We used a machine-learned model to estimate what the named method would give for every value below; these are not calculations or measurements. Some random noise has been added.

The interfacial segregation energy (energy at the preferred interface site, taking the semiconductor interior as zero) obtained with ML-estimated r2SCAN for a single Au interstitial at an interface site in the CaAl2 (relaxed from COD 1010450)/Si(001) stack (remark: an idealized interface) is -2.8 eV.
The ML-estimated r2SCAN best-site segregation energy (interface minus semiconductor interior) for an interstitial Ni atom at the V3Ge/Si(001) interface (remark: an idealized interface) is -1.9 eV.
In ML-estimated r2SCAN, the interface segregation energy (referenced to the dopant inside the semiconductor, negative if the best interface site attracts it) associated with an extra H atom between lattice sites at the Ni3Sb (relaxed from COD 1537947)/Si(111) interface (remark: an idealized interface) is -0.6 eV.
For the Cu interstitial at the boundary between Ge(001) and a film of RhGe (MnP type) (remark: an idealized interface), the bulk-to-interface transfer energy (dopant energy at the best interface site minus that in the semiconductor) expected from ML-estimated r2SCAN is -1.69 eV.
In the ML-estimated r2SCAN description of substitutional Ga on the Si site at the boundary between Si(111) and a film of Ga (remark: an idealized interface), the segregation energy per dopant atom is about -0.64 eV.
